Q: What does ML-DFT-PBEsol give for Nb2IrZn (Pmmm)?
A: The electron-phonon resistivity at 300 K is 16.8 μΩ-cm.

Task: estimate the ML-DFT (r2SCAN) result for DyCuSn (P6₃/mmc).
Answer: electron-phonon resistivity at 300 K 28.9 μΩ-cm

Q: What does ML-DFT (r2SCAN) give for Y₃Al₂AgSn (Amm2)?
A: The electron-phonon resistivity at 300 K is 55 μΩ-cm.

Task: estimate the ML-DFT (r2SCAN) result for yttrium trialuminide (YAl₃) (P6₃/mmc).
Answer: electron-phonon resistivity at 300 K 14.7 μΩ-cm

Task: estimate the ML-DFT-PBEsol result for Mg20In5As6N9 (R-3m).
Answer: electron-phonon resistivity at 300 K 44.1 μΩ-cm

Q: What does ML-DFT (r2SCAN) give for SrPtAu₁₁ (C2/m)?
A: The electron-phonon resistivity at 300 K is 12.3 μΩ-cm.

Q: What does ML-DFT (r2SCAN) give for Zr₆Al₅C₉ (P6₃/mmc)?
A: The electron-phonon resistivity at 300 K is 23.0 μΩ-cm.

Task: estimate the ML-DFT-PBEsol result for PrCoSi₂Ni₂ (P6/mmm).
Answer: electron-phonon resistivity at 300 K 17.9 μΩ-cm

Task: estimate the ML-DFT (r2SCAN) result for RhIr₂Pd (R3̄m).
Answer: electron-phonon resistivity at 300 K 9.8 μΩ-cm

Q: What does ML-DFT (r2SCAN) give for Ti₅Nb₆As₈N₂ (Pm)?
A: The electron-phonon resistivity at 300 K is 85 μΩ-cm.

Q: What does ML-PBEsol with spin–orbit coupling give for NbPoSe (P213)?
A: The electron-phonon resistivity at 300 K is 128 μΩ-cm.

Q: What does ML-DFT (r2SCAN) give for ScRuGe (Pnma)?
A: The electron-phonon resistivity at 300 K is 73 μΩ-cm.

Q: What does ML-DFT-PBEsol give for Tm₃Co₂Ge₄ (C2/m)?
A: The electron-phonon resistivity at 300 K is 70 μΩ-cm.

Q: What does ML-DFT (r2SCAN) give for Na6Co2Pd (C2/m)?
A: The electron-phonon resistivity at 300 K is 24.5 μΩ-cm.

Task: estimate the ML-DFT (r2SCAN) result for Ti7Ta4N12 (C2/m).
Answer: electron-phonon resistivity at 300 K 47 μΩ-cm

Task: estimate the ML-DFT (r2SCAN) result for CaYMnFeC4 (Pmm2).
Answer: electron-phonon resistivity at 300 K 77 μΩ-cm

Q: What does ML-DFT (r2SCAN) give for IrBe (P4̄3m)?
A: The electron-phonon resistivity at 300 K is 7.2 μΩ-cm.

Task: estimate the ML-DFT-PBEsol result for Mn₂VGe (Cmm2).
Answer: electron-phonon resistivity at 300 K 69 μΩ-cm

Task: estimate the ML-PBEsol with spin–orbit coupling result for Ti₃Sc₂ (P4/mbm).
Answer: electron-phonon resistivity at 300 K 145 μΩ-cm

Q: What does ML-DFT-PBEsol give for TaCu₇Ag₇Sb₉ (F4̄3m)?
A: The electron-phonon resistivity at 300 K is 31.2 μΩ-cm.

Q: What does ML-PBEsol with spin–orbit coupling give for BaTaTe₃ (P1)?
A: The electron-phonon resistivity at 300 K is 175 μΩ-cm.

Task: estimate the ML-DFT (r2SCAN) result for ZnNi₇Bi₇ (Pm).
Answer: electron-phonon resistivity at 300 K 25.5 μΩ-cm

Q: What does ML-DFT (r2SCAN) give for CePdGa₃ (I422)?
A: The electron-phonon resistivity at 300 K is 44.0 μΩ-cm.

Task: estimate the ML-DFT (r2SCAN) result for Fe₃CoIr₉Rh₃ (P6₃mc).
Answer: electron-phonon resistivity at 300 K 51 μΩ-cm